compound  symmetry  system  method  result
AlCaCu(11-24) slab  P-6m2  -  an ML model of the study of adsorption in HSE06 (starting from r²SCAN's structures)  DFT-HSE06 adsorption energy of atomic hydrogen -0.6 eV
Ru27Si26W(111) slab  Pm-3m  -  ML-RPBE  O adsorption energy (RPBE) -0.4 eV
NiRu  Cmmm  (001) surface  ML-RPBE  H adsorption energy (RPBE) -0.5 eV
SbVW(103) slab  I4/mmm  -  ML-RPBE  H adsorption energy (RPBE) -0.5 eV